AcSb3Te6 (space group Cm), Te vacancy, Δμ at the growth limit of lowest defect ΔHf by ML-r2SCAN+rVV10 with HSE06 band edges (remark: further charges may be stable) => midgap formation energy 1.43 eV
AlCaPt2Zn (space group I-4m2), neutral Al vacancy, Al-rich by ML-r2SCAN meta-GGA => formation energy E_f 2.29 eV
amorphous SiO2-Y2O3-Ta2O5 (molar ratio 90.7:6.6:2.7) by an ML model of a learned potential => dens. 2.75 g cm⁻³
LaNi4Si(111) surface (space group F-43m) by an ML model of the study of adsorption in HSE06 (starting from r2SCAN's structures) => O adsorption energy (HSE06) -1.00 eV
CdCoS2 (space group Pmc2_1) by ML-r2SCAN meta-GGA => E_form -0.63 eV/atom
SrSb(BF4)F6 (space group P1) by ML-r2SCAN meta-GGA => estimated band gap Eg 5.94 eV
amorphous Te42As29Ge29 by ML-r2SCAN+rVV10 (remark: a learned potential made the glass) => Young's modulus 25.7 GPa
O24Pd5Sr15(201) surface (space group C2), from the bulk band edges by ML-r2SCAN meta-GGA => valence band maximum below the vacuum level 3.79 eV
PtSnYb(011) surface (space group Pnma) by ML-r2SCAN meta-GGA => surface formation energy 1.08 J/m2
amorphous MgO–Y2O3–SiO2 (65.8 mol% MgO, 24.2 mol% Y2O3, 9.9 mol% SiO2) by ML-r2SCAN meta-GGA (remark: a learned potential made the glass) => estimated band gap Eg including band-tail states 3.86 eV
NiO6PdY2 (space group P2_1/c) by ML-r2SCAN+U (remark: without LO-TO splitting) => highest Γ-point phonon frequency 618 cm^-1
AsBaBiCa2 (space group P4mm), As vacancy by ML-r2SCAN+rVV10 with HSE06 band edges (remark: further charges may be stable) => (+/0) level relative to the valence band maximum 1.60 eV
amorphous Se57Ge36Si7 by ML-r2SCAN with HSE06's shift (remark: a learned potential made the glass; this method failed a lab check) => estimated optical band gap (Tauc) 1.29 eV
tetragonal MoO2(101)/hexagonal AlN(0001)A interface, fit 3 by ML-r2SCAN+rVV10 with HSE06 band edges (remark: this method failed a lab check) => ΦBn 2.79 eV
tetragonal Pt2Si(101)/cubic GaAs(111)A junction, fit 3 by ML-r2SCAN+rVV10 (remark: this method failed a lab check) => separation work 1.75 J/m2
amorphous Ag48Se34As18 by ML-r2SCAN with HSE06's shift (remark: a learned potential made the glass; this method failed a lab check) => estimated optical band gap (Tauc) 0.94 eV
CuAl3P2Te2 (space group P-4m2), Si on Al's site, in the growth that favours it most by ML-r2SCAN+rVV10 with HSE06 band edges (remark: further charges may be stable) => midgap formation energy 0.96 eV
PdScTi2 (space group Cmcm) by ML-r2SCAN meta-GGA => E_form -0.37 eV/atom
CuSi2W(110) surface (space group P4/mmm) by ML-r2SCAN meta-GGA => surface formation energy 1.39 J/m2
C18H12Br2O2 (space group P2_1) by ML-r2SCAN+rVV10 => compression modulus 12.5 GPa
ZrRh3 on Si(110), with segregated Ag by ML-r2SCAN meta-GGA => areal energy density of the interface -0.75 J/m2
amorphous TiO2–La2O3–HfO2 (59.6 mol% TiO2, 17 mol% La2O3, 23.4 mol% HfO2) by ML-r2SCAN+rVV10 (remark: a learned potential made the glass) => dens. 5.85 g cm⁻³
K3BaV2O8 (space group Pnma) by ML-r2SCAN+U+rVV10 => shear modulus μ 19.8 GPa
B4Cr3Ge (space group P-6m2) by ML-r2SCAN meta-GGA => compression modulus 195 GPa
CdO4PbSr (space group P2/m) by ML-HSE06 hybrid DFT => estimated band gap Eg 2.08 eV
film of Rh on β-Ga2O3(010) by ML-r2SCAN meta-GGA => areal energy density of the interface 2.44 J/m2
AuHf2Sb3 (space group P-4m2) by ML-r2SCAN meta-GGA => compression modulus 105 GPa
Ca2YNbO6 (space group R3) by ML-r2SCAN meta-GGA => high-frequency dielectric constant 4.05
Co9LaMg2(01-15) surface (space group R-3m) by ML-r2SCAN meta-GGA => work function φ 3.61 eV
β-(Al0.375Ga0.625)2O3/β-(Al0.75In0.25)2O3 heterostructure, coherently strained to (001)-oriented β-Ga2O3 by an ML model of a dielectric-dependent hybrid + spin-orbit coupling (remark: this method failed a lab check) => CBO (second layer − the first layer) 0.18 eV
BaLa2P4 (space group Fddd), V_Ba migration, ion charge: 2, path: the easiest by ML-r2SCAN on a learned potential's paths => diffusion barrier 1.34 eV
AlAs2Ga (space group R3m), Sn dopant on an As site by ML-HSE06 hybrid DFT (remark: further charges may be stable) => (0/-) level relative to the valence band maximum 0.48 eV